ML-HSE06 hybrid DFT predicts that Ag₁₄Cd₃Sb₄O₂₀ [P1] has an estimated electronic band gap of 0.98 eV.
ML-r2SCAN meta-GGA gives the (10-12) surface of Mn3Pd2Rh [P-3m1] an E_vac − E_F of 4.43 eV.
ML-r²SCAN+U+rVV10 predicts that CdMnGe₂O₆ [C2/c] has an estimated electronic band gap of 1.20 eV.
ML-r²SCAN+rVV10 with HSE06 band edges gives the ML Sb₂Te₃/VN(100) interface (remark: this method failed a lab check) a barrier height Φ_Bn of -0.31 eV.